Estimated by a model fitted to DFT

Calculations on a tetragonal pentatantalum trisilicide (211)/tetragonal Ta2Ni(101) stack with ML-estimated r2SCAN+rVV10 yield a work of separation of 4.62 J/m².